None of the values below was calculated or measured; each is a machine-learned estimate of what the named method would yield. Some random noise has been added.

In the ML-predicted r2SCAN description of Mg at a site normally held by Ge at the boundary between Ge(001) and a film of NiSi (MnP type) (remark: an idealized interface), the segregation energy (minimum dopant energy over interface sites minus its energy within the semiconductor) is -2.4 eV.
Note on the Pt/SiGe(110) heterointerface hosting As on a host lattice site (remark: an idealized interface): segregation energy per atom (most stable interface position minus a position inside the semiconductor) with ML-predicted r2SCAN is -0.82 eV.
ML-predicted r2SCAN dopant segregation energy for substitutional Te at an interface site in the amorphous Al2O3/Si3Ge(001) stack (remark: an idealized interface; a learned potential made the glass): -1.62 eV.
The short answer is that the ML-predicted r2SCAN segregation energy per atom (most stable interface position minus a position inside the semiconductor) for interstitial F at the Si(110) face beneath a layer of TaGe2 (remark: an idealized interface) is -1.2 eV.
For W on Si(110) with interstitial Na at the interface (remark: an idealized interface), the segregation energy (minimum dopant energy over interface sites minus its energy within the semiconductor) at the ML-predicted r2SCAN level of theory is about -1.8 eV.
For the Mo_i defect placed at the Zr3Si2-on-Ge(111) interface (remark: an idealized interface), the ML-predicted r2SCAN dopant segregation energy (best interface site relative to the semiconductor interior, negative if the interface is preferred) is -2.57 eV.
We consider an interstitial Fe atom at the interface between Gd3Si5 and Ge(001) (remark: an idealized interface), for which the ML-predicted r2SCAN interface segregation energy (referenced to the dopant inside the semiconductor, negative if the best interface site attracts it) is -3.5 eV.
The ML-predicted r2SCAN solute segregation energy (energy with the dopant at its preferred interface site less that with it in the semiconductor) for Ta at an interstitial site at the buried interface of amorphous Hf0.6Mg0.4O1.6-covered Si(001) (remark: an idealized interface; a learned potential made the glass) is about -0.4 eV.
For an interstitial Ti atom placed at the Sb-on-Ge(110) interface (remark: an idealized interface), the best-site segregation energy expected from ML-predicted r2SCAN is -1.2 eV.
The entry for an interface between Zr5Pb3 and Si(001) containing the Sb_Si substitutional defect (remark: an idealized interface) records the ML-predicted r2SCAN minimum segregation energy (interface minus semiconductor interior, at the most favourable site) as about -1.1 eV.
Result for the P_Si substitutional defect at the plane of contact between Bi and Si(111) (remark: an idealized interface), ML-predicted r2SCAN level, best-site segregation energy (interface minus semiconductor interior): about -0.6 eV.
We consider a single F interstitial at the interface of Si(111) with an overlayer of Mo3Ge (remark: an idealized interface), for which the ML-predicted r2SCAN interfacial segregation energy (energy at the preferred interface site, taking the semiconductor interior as zero) is -1.5 eV.
What does ML-predicted r2SCAN give for the interface segregation energy of the Pd_i defect at the TaGe2 (CrSi2 type)/Si(001) interface (remark: an idealized interface)? -1.61 eV.
